Machine-learning estimates, not calculations

## NbSb2(20-1)/RuO2(100) interface
estimated r²SCAN+rVV10 results
separation work: 1.57 J/m²

## Bi(01-15)/rhombohedral InSe(0001) interface
estimated r²SCAN+rVV10 results
remark: this method failed a lab check: work of separation
separation work: 0.22 J/m²

## Pm-3m PdCu3(100) on P6/mmm NdGa2(10-12)
estimated r²SCAN+rVV10 results
separation work: 2.92 J/m²

## Nb3Pt(100)/Nb3Te4(10-10) interface
estimated r²SCAN+rVV10 results
separation work: 2.33 J/m²